Formula, Symmetry, Case, Theory, Remark, Result
Ce2S6ScTl3, C2/m, -, ML-r2SCAN+rVV10, -, formation energy from the elements -1.66 eV/atom
Bi2Mg4O9, P-3c1, V on Mg's site, ML-r2SCAN with HSE06 band edges, further charges may be stable, (+/0) defect level above the top of the valence band 2.74 eV
Bi3S6Sc, R-3, -, "ML-HSE06 with spin-orbit coupling where it matters, averaged at 300 K, over all directions", -, avg. mh* at the HSE06 level 1.18 mₑ
CaK2O12V4, P4/nbm, T = 300 K, ML-r²SCAN, -, κL (isotopically pure) 1.40 W m⁻¹ K⁻¹
Pmc21 AlInN2(110) [wurtzite (10-10)] on Pnma Ca2Ge(001), -, -, ML-r2SCAN+rVV10, this method failed a lab check, W_sep 1.90 J/m2
Li(110) on TiO2(100) (rutile structure), -, -, ML-r2SCAN+rVV10 with HSE06 band edges, -, n-SBH 0.23 eV
LiTa3O8(110) [C2/c] deposited on Hf(0001) [P63/mmc], -, -, ML-r2SCAN+rVV10, this method failed a lab check, W_sep 2.75 J/m2
LaBiO3, R3c, interstitial Ga, "an ML model of the study of a defect (r2SCAN, against HSE06's band edges)", further charges may be stable, ΔHf of the defect at EF = E_VBM + Eg/2 in its most favorable growth limit 3.07 eV